Estimated by a model fitted to DFT

{"compound": "hafnium orthosilicate", "space_group": "#141", "system": "Mo_i diffusion, zircon-type, neutral", "method": "ML-estimated DFT-r2SCAN", "migration barrier [eV]": 0.83}
{"compound": "yttrium(III) oxide", "space_group": "#206", "system": "diffusion of Y-site Hf via Y vacancies, bixbyite, -2 charge state", "method": "surrogate DFT-r2SCAN", "migration barrier [eV]": 3.15}
{"compound": "monoclinic zirconium oxide", "space_group": "#14", "system": "(Ag_Zr + Mg_Zr) complex", "method": "ML-estimated DFT-HSE06", "binding energy (positive if they attract) (Fermi level at the conduction band's bottom) [eV]": -0.83}
{"compound": "gallium(III) phosphide", "system": "(C_P + Vac_Ga) complex", "method": "ML-estimated DFT-HSE06", "binding energy (positive if they attract) (C_P(-1) + v_Ga(-1) → C_P–v_Ga(-2)) [eV]": -0.16}